Estimates, from a fitted model

# ML-estimated effective electron mass [m₀]; ML-estimated band gap [eV]
BaAg₂Se₂ 0.178 1.63
LiErOs₃Cl₁₆ 9.2 1.78
Ba₂PrInGa₂O₈ 0.407 3.97
K₃Zn₃In₂As₂Sb₃ 0.181 0.55
Cd₁.₁₅In₁.₇Sn₀.₁₂₇₅Si₀.₀₂₂₅O₄ 0.225 3.18
AlIn₄Sb₄P 0.0406 0.62
KCd₀.₃Hg₀.₇As 0.0496 0.13
ZnInS₂ 0.271 2.27
Ag₅CrS₄ 0.51 0.89
Sm2Pb2S5 0.435 1.45
R3̄m RbGdTe₂ 0.59 2.32
KRbNdTcO₆ 1.86 2.21
Cd₁.₄₅In₁.₁Sn₀.₁₁₂₅Ti₀.₃₃₇₅O₄ 0.251 3.19
K₂PbMo₂O₈ 2.43 3.62
Ca3As2 0.58 1.56
K3VSi2 0.81 0.98
Li₃CoSe₃ 3.52 1.44
GdAg₅Te₄O₁₆ 0.470 2.24
Dy₂GeMoO₈ 2.86 3.60
ZnInAsS₄ 0.62 2.43
P4/nmm Fe₁.₀₄Te₀.₆Se₀.₄ 1.66 0.53
Na6Al5As7 0.447 1.63
Fd-3m Cd1.15In1.7Sn0.075Pt0.075O4 0.226 2.88
Tl₃SbSe₃ 0.325 1.26
AsCeOSr 2.36 1.07
CsHgSb 0.084 0.48
CdNd₂S₄ 0.326 2.36
Dy₂Se₃ 0.462 1.82
I4/mcm KSe 0.496 1.73
B₅Br₄ 0.86 3.16
Fd3̄m Yb₀.₁₇Mg₁.₁₅Zr₀.₁₅In₁.₅₃O₄ 0.380 3.96
Li₂CeO₂ 1.57 1.54